These calculated values have been blurred a little, so none is exact

compound, case, theory, "E_bind (neutral pair from neutral constituents, isolated defects minus complex) [eV]"
2H-MoS2, complex of S-site Se and a vacant Mo site, approximate HSE06, 0.76